F5 Sb1 — ML-estimated modulus of rigidity: 11.3 GPa

Key facts about B1 S1 Ti2
• ML-estimated shear modulus: 116 GPa